the tetragonal TaO2(100)/tetragonal Zr2Si(211) interface was studied in ML-r2SCAN+rVV10 (remark: this method failed a lab check), where its work of separation (WoS) equals 2.55 J/m^2.
Within ML-r²SCAN, rhombohedral TmLu2Co9 (01-18) in R-3m is found to have a work function φ of 3.76 eV.
Within an ML model of a dielectric-dependent hybrid + SOC, a NaSb0.5Ta0.5O3/CaSnO3 heterostructure, (001) orientation, at the in-plane lattice constant of LSAT (remark: this method failed a lab check) is found to have a valence band offset (NaTa0.5Sb0.5O3 relative to CaSnO3) of 0.00 eV.
Within ML-HSE06, triclinic La3LuMg2SiO10 in P-1 is found to have a formation energy of -3.34 eV per atom.
Within ML-r2SCAN+rVV10 with HSE06 band edges, the L21 Co2FeAl(111)/hexagonal K3Sb(0001) contact (remark: this method failed a lab check) is found to have an electron injection barrier of -0.37 eV.
cubic Si(111) deposited on tetragonal Ga2AsP(001) [zincblende (100)] was studied in ML-r2SCAN+rVV10 with HSE06 band edges, where its valence band offset (Si relative to Ga2AsP) equals 0.18 eV.
The (01-12) surface of Mo2Al4O9 in P-3c1 was studied in an ML model of the study of adsorption in HSE06+D4 (starting from r2SCAN's structures), where its ΔE_ads of F (HSE06-D4) equals -1.36 eV.
triclinic C20H10N4O2 in P-1 was studied in ML-r²SCAN, where its shear modulus equals 6.2 GPa.
Zr vacancy in Ca7ZrN6 in Ibam was studied in ML-HSE06 (remark: further charges may be stable), where its (+/0) defect level above the top of the valence band equals 1.54 eV.
melt-quenched amorphous lanthanum silicon scandium oxide (La0.54Si0.31Sc0.15O1.655) was studied in an ML model of a learned potential, where its density ρ equals 4.96 g cm⁻³.
orthorhombic Zn2NiO3 (001) in Pmmn (from the bulk band edges) was studied in ML-r²SCAN, where its valence band maximum below the vacuum level equals 4.82 eV.
monoclinic RhAs3 (010) in P21/c was studied in ML-RPBE, where its RPBE adsorption energy of H equals -0.13 eV.
Antisite Ga on the N sublattice in orthorhombic ordered Sc0.5Ga0.5N in Pmc21 was studied in ML-HSE06 (remark: further charges may be stable), where its (0/-) defect level above the top of the valence band equals 2.66 eV.
Within ML-r2SCAN+rVV10 with HSE06 band edges, a native Al interstitial in orthorhombic ZnAl2P2S in Pca21 (in the growth that favours it most) (remark: further charges may be stable) is found to have a defect formation energy E^f for a mid-gap Fermi level of 3.12 eV.
Within ML-r2SCAN+rVV10, melt-quenched amorphous Si0.418B0.051C0.532:H (21 at.% H, 1.902 g/cc) (remark: a learned potential made the glass) is found to have a Young modulus of 119 GPa.
Within ML-HSE06, melt-quenched amorphous silicon scandium magnesium titanium oxide (Si0.57Sc0.21Mg0.15Ti0.07O1.745) (remark: a learned potential made the glass) is found to have a predicted Eg (with band tails) of 4.85 eV.